Within ML-HSE06, a substitutional Cl impurity at the S site in BaS$_2$ (space group I4/mcm) (remark: further charges may be stable) is found to have a charge-state transition level (+/0) referenced to the VBM of 0.58 eV.